According to ML-DFT-r2SCAN, CaSrB<sub>2</sub>O<sub>5</sub> [C2] has a gravimetric heat capacity at constant volume (298 K) of 0.64 kJ/(kg K). According to ML-DFT-r2SCAN, Ca4Al2Sn2Ru [P-4] has a gravimetric heat capacity at constant volume (298 K) of 0.38 kJ/(kg K). At the ML-r2SCAN+rVV10 level, Ag<sub>2</sub>CaSiSe<sub>3</sub>S [P1] shows a gravimetric heat capacity at constant volume (298 K) of 0.34 kJ/(kg K). According to ML-r2SCAN+rVV10, Cu4SiMo3S8 [Pnma] has a gravimetric heat capacity at constant volume (298 K) of 0.42 kJ/(kg K). According to ML-DFT-r2SCAN, CdCu<sub>2</sub>GeSeS<sub>3</sub> [Cm] has a gravimetric heat capacity at constant volume (298 K) of 0.38 kJ/(kg K). According to ML-DFT-r2SCAN, GaHg<sub>2</sub>CuSe<sub>4</sub> [P2<sub>1</sub>] has a gravimetric heat capacity at constant volume (298 K) of 0.23 kJ/(kg K). At the ML-r2SCAN+rVV10 level, In<sub>9</sub>Si<sub>2</sub>Ag<sub>3</sub>Sb<sub>6</sub>S<sub>9</sub> [P-4m2] shows a gravimetric heat capacity at constant volume (298 K) of 0.28 kJ/(kg K). According to ML-DFT-r2SCAN, Zr2CN [P4/mmm] has a gravimetric heat capacity at constant volume (298 K) of 0.37 kJ/(kg K). According to ML-DFT-r2SCAN, V<sub>4</sub>Al<sub>6</sub>ScLa<sub>2</sub>O<sub>18</sub> [P2<sub>1</sub>/c] has a gravimetric heat capacity at constant volume (298 K) of 0.56 kJ/(kg K). According to ML-DFT-r2SCAN, WZn<sub>2</sub>MgO<sub>6</sub> [R3] has a gravimetric heat capacity at constant volume (298 K) of 0.44 kJ/(kg K). At the ML-DFT-r2SCAN level, K4Li2SbAsF12 [Pca21] shows a gravimetric heat capacity at constant volume (298 K) of 0.74 kJ/(kg K). According to ML-r2SCAN+U, LaSn3Co4O12 [Im-3] has a gravimetric heat capacity at constant volume (298 K) of 0.42 kJ/(kg K).